formula  method  remark  estimated Tauc band gap [eV]
amorphous Ge66Ti17Si15Nb2 oxide  ML-r2SCAN with HSE06's shift  a learned potential made the glass; this method failed a lab check  5.0
TeO2–Al2O3 glass (93 mol% TeO2, 7 mol% Al2O3)  ML-r2SCAN with HSE06's shift  a learned potential made the glass; this method failed a lab check  3.6
amorphous La56Si41B3 oxide  ML-r2SCAN with HSE06's shift  a learned potential made the glass; this method failed a lab check  6.0
amorphous Si81Y12Ca7 oxynitride with 60% N  ML-r2SCAN with HSE06's shift  a learned potential made the glass; this method failed a lab check  4.7
amorphous Sc44Hf30Fe26 oxynitride with 40% N  ML-r2SCAN with HSE06's shift  a learned potential made the glass; this method failed a lab check  3.3
Ge36Te23Se21S20 glass (at.%)  ML-r2SCAN with HSE06's shift  a learned potential made the glass; this method failed a lab check  1.0
(La2O3)0.319(HfO2)0.582(Al2O3)0.099 glass  ML-r2SCAN with HSE06's shift  a learned potential made the glass; this method failed a lab check  5.5
Sb10Te64Se9S17 glass (at.%)  ML-r2SCAN with HSE06's shift  a learned potential made the glass; this method failed a lab check  0.6
amorphous La71Ca19Ta10 oxide  ML-r2SCAN with HSE06's shift  a learned potential made the glass; this method failed a lab check  4.9
amorphous Hf69Ti17La14 oxide  ML-r2SCAN with HSE06's shift  a learned potential made the glass; this method failed a lab check  4.4
(HfO2)0.421(Al2O3)0.211(ZrO2)0.263(Ta2O5)0.105 glass  ML-r2SCAN with HSE06's shift  a learned potential made the glass; this method failed a lab check  5.1
amorphous Si77Co23 oxynitride with 29% N  ML-r2SCAN with HSE06's shift  a learned potential made the glass; this method failed a lab check  4.2
amorphous Sc44Si39Mg17 oxynitride with 47% N  ML-r2SCAN with HSE06's shift  a learned potential made the glass; this method failed a lab check  4.1
Nb2O5–ZrO2 glass (72.4 mol% Nb2O5, 27.6 mol% ZrO2)  ML-r2SCAN with HSE06's shift  a learned potential made the glass; this method failed a lab check  4.2
amorphous Si17Ge4Te79  ML-r2SCAN with HSE06's shift  a learned potential made the glass; this method failed a lab check  0.8
(HfO2)0.439(TiO2)0.367(SiO2)0.173(La2O3)0.02 glass  ML-r2SCAN with HSE06's shift  a learned potential made the glass; this method failed a lab check  4.3
amorphous Ta67Nb21Ge6Bi6 oxide  ML-r2SCAN with HSE06's shift  a learned potential made the glass; this method failed a lab check  4.4
amorphous C60Sr40 oxide  ML-r2SCAN with HSE06's shift  a learned potential made the glass; this method failed a lab check  6.1
(ZnO)0.675(In2O3)0.199(Bi2O3)0.126 glass  ML-r2SCAN with HSE06's shift  a learned potential made the glass; this method failed a lab check  2.5
Ge31Si16Te53 glass (at.%)  ML-r2SCAN with HSE06's shift  a learned potential made the glass; this method failed a lab check  0.6
Si19Te19Se62 glass (at.%)  ML-r2SCAN with HSE06's shift  a learned potential made the glass; this method failed a lab check  1.3
amorphous In38Bi20Se42  ML-r2SCAN with HSE06's shift  a learned potential made the glass; this method failed a lab check  0.7
(TiO2)0.379(ZrO2)0.368(HfO2)0.2(Ta2O5)0.053 glass  ML-r2SCAN with HSE06's shift  a learned potential made the glass; this method failed a lab check  4.3
Ge53Te16Se31 glass (at.%)  ML-r2SCAN with HSE06's shift  a learned potential made the glass; this method failed a lab check  0.5
non-crystalline HfO2-ZrO2-SrO-Al2O3 (molar ratio 34.1:29.7:26.4:9.9)  ML-r2SCAN with HSE06's shift  a learned potential made the glass; this method failed a lab check  5.4
amorphous Si41Zr34Bi25 oxide  ML-r2SCAN with HSE06's shift  a learned potential made the glass; this method failed a lab check  4.5
amorphous Nb65Hf35 oxide  ML-r2SCAN with HSE06's shift  a learned potential made the glass; this method failed a lab check  4.3
Ag13Ge19Te68 glass (at.%)  ML-r2SCAN with HSE06's shift  a learned potential made the glass; this method failed a lab check  0.4
In41Ge16P6Se37 glass (at.%)  ML-r2SCAN with HSE06's shift  a learned potential made the glass; this method failed a lab check  0.5
TiO2–TeO2 glass (69 mol% TiO2, 31 mol% TeO2)  ML-r2SCAN with HSE06's shift  a learned potential made the glass; this method failed a lab check  3.7
amorphous P10Se74S16  ML-r2SCAN with HSE06's shift  a learned potential made the glass; this method failed a lab check  1.6
Si0.91B0.09O0.98N0.65 glass  ML-r2SCAN with HSE06's shift  a learned potential made the glass; this method failed a lab check  5.2